Properties predicted by machine learning for materials that may not exist

crystal	functional	remark	n-type barrier height [eV]
WC-type MoP (10-10)/layered antiperovskite Na<sub>4</sub>OI<sub>2</sub> (001) contact	ML-r2SCAN+rVV10 with HSE06 band edges	this method failed a lab check	3.1
orthorhombic Fe<sub>3</sub>C (110)/tetragonal HfO<sub>2</sub> (101) contact	ML-r2SCAN+rVV10 with HSE06 band edges	this method failed a lab check	2.4
Cmcm ZrSi(111) on P3121 GeO2(10-11)	ML-r2SCAN+rVV10 with HSE06 band edges	this method failed a lab check	0.6
tetragonal Ti<sub>5</sub>Si<sub>4</sub> (001)/trigonal MgBr<sub>2</sub> (0001) contact	ML-r2SCAN+rVV10 with HSE06 band edges	this method failed a lab check	0.6
Pm-3m YMg(100) on P-3m1 SrI2(0001)	ML-r2SCAN+rVV10 with HSE06 band edges	this method failed a lab check	0.5
hexagonal Hf<sub>5</sub>Al<sub>3</sub>N (10-10)/rhombohedral BiAlO<sub>3</sub> (11-20) contact	ML-r2SCAN+rVV10 with HSE06 band edges	this method failed a lab check	0.6
I4/mmm VNi3(001) on Fm-3m NaBr(100)	ML-r2SCAN+rVV10 with HSE06 band edges	this method failed a lab check	0.9
Fm-3m TaC(100) on Fm-3m CaS(100)	ML-r2SCAN+rVV10 with HSE06 band edges	this method failed a lab check	0.9
orthorhombic FeB (110)/cubic HfO<sub>2</sub> (110) contact	ML-r2SCAN+rVV10 with HSE06 band edges	this method failed a lab check	2.1
hexagonal HfB<sub>2</sub> (10-11)/orthorhombic GeAsSe (001) contact	ML-r2SCAN+rVV10 with HSE06 band edges	this method failed a lab check	1.1
Fm-3m ZrN(100) on R-3c AlF3(01-12)	ML-r2SCAN+rVV10 with HSE06 band edges	this method failed a lab check	2.2
cubic RhSi (110)/hexagonal CuScO<sub>2</sub> (11-20) contact, lattice match 3	ML-r2SCAN+rVV10 with HSE06 band edges	this method failed a lab check	1.7
hexagonal C (0001)/tetragonal InGaSb<sub>2</sub> (001) [zincblende (100)] contact	ML-r2SCAN+rVV10 with HSE06 band edges	this method failed a lab check	0.3
cubic YIr<sub>2</sub> (111)/hexagonal CaIn<sub>2</sub>P<sub>2</sub> (0001) contact	ML-r2SCAN+rVV10 with HSE06 band edges	this method failed a lab check	1.1
fcc Cu (110)/rhombohedral MgCN<sub>2</sub> (01-12) contact	ML-r2SCAN+rVV10 with HSE06 band edges	this method failed a lab check	2.3
413 MAX phase AlTi<sub>4</sub>N<sub>3</sub> (0001)/monoclinic ZrS<sub>3</sub> (001) contact	ML-r2SCAN+rVV10 with HSE06 band edges	this method failed a lab check	-0.1
delafossite PtCoO<sub>2</sub> (0001)/α-NdB<sub>3</sub>O<sub>6</sub> (10-1) contact	ML-r2SCAN+rVV10 with HSE06 band edges	this method failed a lab check; 4f levels left out	3.7
Fm-3m YSe(100) on R-3m RbNdS2(0001)	ML-r2SCAN+rVV10 with HSE06 band edges	this method failed a lab check; 4f levels left out	2.6
P63/mmc Ti(0001) on P-3m1 Pd3P2S8(0001)	ML-r2SCAN+rVV10 with HSE06 band edges	this method failed a lab check	1.1
fcc Cu (100)/tetragonal AlInP<sub>2</sub> (100) [zincblende (110)] contact	ML-r2SCAN+rVV10 with HSE06 band edges	this method failed a lab check	1.0
hexagonal Ti (10-10)/cubic CdF<sub>2</sub> (110) contact, lattice match 2	ML-r2SCAN+rVV10 with HSE06 band edges	this method failed a lab check	0.0
Fm-3m Au(110) on P-3m1 CaMg2As2(10-11)	ML-r2SCAN+rVV10 with HSE06 band edges	this method failed a lab check	1.1
hexagonal Pm (0001)/tetragonal HfO<sub>2</sub> (001) contact	ML-r2SCAN+rVV10 with HSE06 band edges	this method failed a lab check; 4f levels left out	1.2
hexagonal TaB<sub>2</sub> (0001)/cubic Mg<sub>2</sub>Ge (111) contact	ML-r2SCAN+rVV10 with HSE06 band edges	this method failed a lab check	-0.1
B20 PdGa (100)/tetragonal TeO<sub>2</sub> (110) contact	ML-r2SCAN+rVV10 with HSE06 band edges	this method failed a lab check	2.0
hexagonal Nb<sub>2</sub>AlC (0001)/rock-salt MgO (100) contact	ML-r2SCAN+rVV10 with HSE06 band edges	this method failed a lab check	2.7
orthorhombic Cu<sub>2</sub>SnTe<sub>3</sub> (010)/orthorhombic SrCO<sub>3</sub> (101) contact	ML-r2SCAN+rVV10 with HSE06 band edges	this method failed a lab check	3.5
hexagonal LiPd (10-10)/cubic SrTiO<sub>3</sub> (110) contact, lattice match 2	ML-r2SCAN+rVV10 with HSE06 band edges	this method failed a lab check	0.2
Pnma Pt2Ge3(100) on Pa-3 MgSe2(100)	ML-r2SCAN+rVV10 with HSE06 band edges	this method failed a lab check	1.6
P63/mmc NiSb(0001) on Fdd2 Ba3P4(010)	ML-r2SCAN+rVV10 with HSE06 band edges	this method failed a lab check	0.5
MoSi2-type TaNi<sub>2</sub> (110)/orthorhombic BaI<sub>2</sub> (100) contact	ML-r2SCAN+rVV10 with HSE06 band edges	this method failed a lab check	1.4
orthorhombic V<sub>2</sub>B<sub>3</sub> (010)/cubic CaO (100) contact	ML-r2SCAN+rVV10 with HSE06 band edges	this method failed a lab check	1.1